Estimates, from a fitted model

# ML-estimated hardness [gigapascals]; ML-estimated linear coefficient of thermal expansion [10⁻⁶ K⁻¹]
Sr3IrRu2S9 | 4.0 12.7
VYCuWN | 8 8.2
Al0.99Pd0.01 | 1.0 22.1
SiP2Mo5 | 13 7.7
Ti2Al0.39Sn0.61C | 4.0 9.0
Nb0.38Rh2.62 | 2.9 8.4
YNi3B0.7C0.3 | 7.6 10.5
TiTa0.04Ru0.96IrGa | 9 8.4